## Si₁₀H₁₆CdN₂O₄S₄ (P1̄, no. 2)
ML-r2SCAN+rVV10 and r2SCAN results
total infrared intensity: 13184 km/mol

## YMnCrSO₈ (P3m1, no. 156)
ML-r2SCAN+U and HSE06 results
total infrared intensity: 11784 km/mol

## Ba2Nb2O7 (Cmc21)
ML-r²SCAN results
total infrared intensity: 15556 km/mol

## RbMnP (P4/nmm)
ML-r2SCAN+rVV10 and HSE06 results
total infrared intensity: 653 km/mol

## Sm3DyLu3BW2O18 (P-1)
ML-r²SCAN results
total infrared intensity: 24531 km/mol

## BaMg₂ZrCd₂Sb₃As (P1, no. 1)
ML-r2SCAN+rVV10 and r2SCAN results
total infrared intensity: 2436 km/mol

## Li₂La₂Ge₃O₁₀ (I4/mmm, no. 139)
ML-r²SCAN results
total infrared intensity: 13773 km/mol

## Li₃InV₂O₈ (lithium indium vanadium oxide) (P1, no. 1)
ML-r²SCAN results
total infrared intensity: 10690 km/mol

## Sc₃AgO₆ (scandium silver oxide) (P2/m, no. 10)
ML-r²SCAN results
total infrared intensity: 10019 km/mol

## AcGaO3 (Pm-3m)
ML-r²SCAN results
total infrared intensity: 4211 km/mol

## Sc₄N₂S₃ (Pnnm, no. 58)
ML-r²SCAN results
total infrared intensity: 11477 km/mol

## GeB₂O₅ (P2₁/c, no. 14)
ML-r²SCAN results
total infrared intensity: 7595 km/mol

## gadolinium pyrogermanate (Pnma, no. 62)
ML-PBEsol results
total infrared intensity: 8376 km/mol

## AgAl₅Se₈ (silver aluminum selenide) (P4̄2m, no. 111)
ML-r2SCAN+rVV10 and r2SCAN results
total infrared intensity: 4176 km/mol

## Cs2Pt2IClO12 (P1)
ML-r²SCAN results
total infrared intensity: 8466 km/mol

## K₂Li₄Zn₃F₁₂ (potassium lithium zinc fluoride) (I4/mmm, no. 139)
ML-r2SCAN+U and HSE06 results
total infrared intensity: 4986 km/mol

## Ag3AsO4 (C2/c)
ML-r²SCAN results
total infrared intensity: 3184 km/mol

## Li₂Ca₃Si₃O₁₀ (C2/c, no. 15)
ML-r²SCAN results
total infrared intensity: 11362 km/mol

## LiCaSb (lithium calcium antimonide) (P4/nmm, no. 129)
ML-r2SCAN+rVV10 and r2SCAN results
total infrared intensity: 936 km/mol

## KZrSe₂F (P4/nmm, no. 129)
ML-r2SCAN+rVV10 and r2SCAN results
total infrared intensity: 2873 km/mol

## RhAsSe (P213)
ML-r²SCAN results
total infrared intensity: 666 km/mol

## Li3Ag3Sn2F14 (Cm)
ML-r²SCAN results
total infrared intensity: 4654 km/mol

## Sr₅Sb₂O₈ (I4/mmm, no. 139)
ML-r²SCAN results
total infrared intensity: 11665 km/mol

## sodium tetrachloromercurate (R3̄, no. 148)
ML-r2SCAN+rVV10 and r2SCAN results
total infrared intensity: 822 km/mol

## Sc₃V₂Si₂O₁₂ (P3, no. 143)
ML-r2SCAN+U and HSE06 results
total infrared intensity: 23738 km/mol

## LiLa₃HfZrS₁₀ (P31m, no. 157)
ML-r²SCAN results
total infrared intensity: 8995 km/mol

## Ba₂SrMg₆Cr₃N₁₂ (R3̄m, no. 166)
ML-r²SCAN results
total infrared intensity: 22611 km/mol

## La₂Mn₂O₇ (lanthanum manganese oxide) (Fd3̄m, no. 227)
ML-PBEsol+U results
total infrared intensity: 13417 km/mol

## samarium fluoride (Pm3̄m, no. 221)
ML-r²SCAN results
total infrared intensity: 1193 km/mol

## Y₄Co₆Ge₅Se₈S₁₂ (P1̄, no. 2)
ML-r2SCAN and HSE06 results
total infrared intensity: 6713 km/mol

## Ag3SnF7 (Cm)
ML-r²SCAN results
total infrared intensity: 2041 km/mol

## SrIrTeO₆ (P312, no. 149)
ML-r2SCAN and HSE06 results
total infrared intensity: 5119 km/mol